Estimated by a model fitted to DFT

compound & functional & remark & work of separation [J/m²] \\
\hline
I-42d MgSiAs2(001) on Ibam SiSe2(010) & ML-r2SCAN+rVV10 & - & 0.32 \\
ruthenium dioxide (100)/Pd$_7$Se$_2$(001) & ML-r2SCAN+rVV10 & - & 1.33 \\
P21/c Ba3As14(010) on C2/c LaNbO4(110) & ML-r2SCAN+rVV10 & - & 0.43 \\
silicon(110)/erbium oxyselenide (01$\bar{1}$1) & ML-r2SCAN+rVV10 & - & 1.26 \\
ruthenium dioxide (110)/calcium orthovanadate (100) & ML-r2SCAN+rVV10 & this method failed a lab check: work of separation & 0.79 \\
V$_3$B$_2$(100)/Nb$_6$C$_5$(11$\bar{1}$) & ML-r2SCAN+rVV10 & - & 4.73 \\
Ti$_3$InN(111)/nickel titanate (0001) & ML-r2SCAN+rVV10 & this method failed a lab check: work of separation & 2.68 \\
Zr$_3$AlN(021)/titanium carbide (100) & ML-r2SCAN+rVV10 & - & 3.45 \\
Pd$_4$Se(100)/Ca$_3$BN$_3$(110) & ML-r2SCAN+rVV10 & this method failed a lab check: work of separation & 1.97 \\
tantalum iridium telluride (001)/iridium(110) & ML-r2SCAN+rVV10 & - & 1.88 \\
molybdenum mononitride (10$\bar{1}$1)/Y$_3$Ge$_4$(001) & ML-r2SCAN+rVV10 & - & 3.05 \\
Fm-3m Co2MnSn(100) on Cmcm ZrGe2(010) & ML-r2SCAN+rVV10 & - & 3.77 \\